Estimated by a model fitted to DFT

With ML-r2SCAN+rVV10, we obtain for tetragonal Ti₂N(111) on top of tetragonal Nb₅Se₄(110) a work of separation of 2.5 J m⁻².